# Values estimated by a neural network for possibly hypothetical materials

[ML-HSE06 hybrid DFT] CuY2O4 (P-4m2), F on O's site (remark: further charges may be stable): transition level above valence band (0/-1) = 2.48 eV
[ML-DD-RSH-CAM] gallium(II) sulfide (No. 194), S monovacancy (V_S) (remark: further charges may be stable): transition level above valence band (0/-1) = 2.08 eV
[ML-HSE06 hybrid DFT] CuSCN (R3m), P on S's site (remark: further charges may be stable): transition level above valence band (0/-1) = 1.06 eV
[ML-HSE06 hybrid DFT] Ca2SnSiAs4 (No. 82), P-for-Si substitution (P_Si) (remark: further charges may be stable): transition level above valence band (0/-1) = 1.27 eV
[ML-HSE06 hybrid DFT] lanthanum tantalate (No. 14), W-for-Ta substitution (W_Ta) (remark: further charges may be stable): transition level above valence band (0/-1) = 4.14 eV
[ML-DD-RSH-CAM] La3ScO6 (No. 148), La on the Sc site (La_Sc) (remark: further charges may be stable): transition level above valence band (0/-1) = 6.02 eV
[ML-HSE06 hybrid DFT] AgCu2PS4 (No. 31), Mg-for-Ag substitution (Mg_Ag) (remark: further charges may be stable): transition level above valence band (0/-1) = 2.22 eV
[ML-HSE06 hybrid DFT] SrGa2As2 (No. 194), As monovacancy (V_As) (remark: further charges may be stable): transition level above valence band (0/-1) = 0.09 eV
[ML-r2SCAN+rVV10 with HSE06 band edges] ordered Hg0.25Zn0.75Se (No. 121), Li-for-Zn substitution (Li_Zn) (remark: further charges may be stable): transition level above valence band (0/-1) = 0.03 eV
[ML-r2SCAN+rVV10 with HSE06 band edges] BaAg2SnSeS3 (No. 1), Ag monovacancy (V_Ag) (remark: further charges may be stable): transition level above valence band (0/-1) = 0.03 eV
[ML-HSE06 hybrid DFT] BaSi(PO4)2 (C2/m), K on Ba's site (remark: further charges may be stable): transition level above valence band (0/-1) = 0.43 eV
[ML-r2SCAN with HSE06 band edges] La16Ga8AsN23 (No. 3), N self-interstitial (N_i) (remark: further charges may be stable): transition level above valence band (0/-1) = 1.14 eV
[ML-r2SCAN with HSE06 band edges] SrMgP3O2N5 (No. 14), Li-for-Sr substitution (Li_Sr) (remark: further charges may be stable): transition level above valence band (0/-1) = 1.03 eV
[ML-r2SCAN with HSE06 band edges] Bi4Sb2O9 (No. 39), N-for-O substitution (N_O) (remark: further charges may be stable): transition level above valence band (0/-1) = 0.62 eV
[ML-r2SCAN with HSE06 band edges] Be4Zn10Cd3Te2Se15 (No. 186), F-for-Se substitution (F_Se) (remark: further charges may be stable): transition level above valence band (0/-1) = 1.42 eV
[ML-r2SCAN with HSE06 band edges] tin(II) oxide carbodiimide (No. 56), N on the O site (N_O) (remark: further charges may be stable): transition level above valence band (0/-1) = 0.04 eV